Estimates from a network trained on simulations for known or invented materials:

Sc₂B₄O₉ (space group C2) by ML-r2SCAN → mean linear CTE at 300 K 4.0 ×10⁻⁶ K⁻¹
yttrium hafnium germanide (YHf₁₅Ge₃₂) (space group Cm) by ML-r2SCAN → B0 116 GPa